Calculated results with some random noise added

We ran approximate HSE06 on the complex formed by silicon incorporated on the hafnium sublattice and titanium incorporated on the hafnium sublattice in baddeleyite-type hafnium oxide and found that its transition level below conduction band (+1/0) is 5.29 eV. When B on Si's site next to a vacancy of C in 4H-SiC (P63mc) is calculated with approximate HSE06, the binding energy (positive if they attract) (B_Si(-1) + v_C(+1) → B_Si–v_C(0)) is 1.61 eV.